Formula & Space group & Functional & Refractive index at 589 nm for light polarized along c \\
\hline
ScTlTeSe2O2 & C2/m, monoclinic & ML-r2SCAN+rVV10 shifted to the HSE06 gap & 3.6 \\